A fitted model's guesses for known or invented materials.

[ML-r2SCAN] Al4Ga3PO13 [P6_3cm]: mean lattice thermal conductivity with one isotope of each element at 300 K by the Boltzmann equation in r2SCAN = 14.3 W/(m K)
[ML-r2SCAN] CuBiO2 [Immm], at 300 K: isotopically pure lattice thermal conductivity = 5.2 W/(m K)
[ML-r2SCAN+rVV10] SrCdGe [F-43m], temperature: 300: mean lattice thermal conductivity with one isotope of each element at 300 K by the Boltzmann equation in r2SCAN = 1.83 W/(m K)
[ML-r2SCAN] K2Mn9Re2S3O14 [P1]: mean lattice thermal conductivity with one isotope of each element at 300 K by the Boltzmann equation in r2SCAN = 1.29 W/(m K)